A fitted model's guesses for materials that may not exist:

We ran ML-r2SCAN+rVV10 with HSE06 band edges on the Ga(010)/single-layer WSi2N4 junction (remark: this method failed a lab check) and found that its electron barrier height is 1.43 eV.
When Sn6CdCa10Na2Cs3F10 (space group P-3m1) is calculated with ML-r²SCAN, the Drude plasma frequency is 2.02 eV.
When OsCs2RbCl8 (space group P2/m) is calculated with ML-r2SCAN+rVV10, the m_e* is 8.0 mₑ.
We ran ML-r2SCAN+rVV10 on amorphous Si77Nb23 oxynitride with 73% N (remark: a learned potential made the glass) and found that its material density is 3.57 g/cm^3.
We ran ML-r²SCAN on β-Ga2O3(001) with a Rh2Ge overlayer and found that its interfacial energy is 1.72 J/m2.
When orthorhombic YCuS2(100)/perovskite YScO3(100) is calculated with ML-r2SCAN+rVV10 (remark: this method failed a lab check), the ideal work of separation (W_sep) is 1.31 J/m2.
When CaLaAlSiO6 (space group F-43m) is calculated with ML-HSE06, the high-frequency dielectric constant ε_∞ is 3.79.
When a-(Sn0.77Te0.23)O2 is calculated with ML-r2SCAN with HSE06's shift (remark: a learned potential made the glass; this method failed a lab check), the predicted Tauc gap is 2.66 eV.
When YGaCuO5 (space group Pna21) is calculated with ML-r²SCAN, the predicted energy band gap is 0.39 eV.
We ran ML-r²SCAN on FePuO5C (space group P63/mmc) and found that its m_e* is 8.0 mₑ.
We ran ML-r²SCAN on the (01-1) surface of Gd2NiSn4O12 (space group P-1) (from the bulk band edges) and found that its VBM depth below vacuum is 6.78 eV.
We ran ML-r²SCAN on Sc6GeTe2 (space group Pnma) and found that its resistivity ρ at 300 K is 150 μΩ cm.
We ran ML-RPBE on the Cu2SrO4 (011) surface (space group Fmmm) and found that its H adsorption energy (RPBE) is -1.39 eV.
We ran ML-r²SCAN on amorphous Ga52B31Fe17 (remark: a learned potential made the glass) and found that its material density is 6.19 g/cm^3.
We ran ML-PBE0 on Al on Ge's site in Ge2N2O (space group Cmc21) (remark: further charges may be stable) and found that its acceptor level (-/0) above E_v is 1.35 eV.
When the interface between Bi3Co and a-ZrO2 is calculated with ML-r²SCAN (remark: a learned potential made the glass), the work of adhesion W_ad for rigid separation is 0.16 J/m2.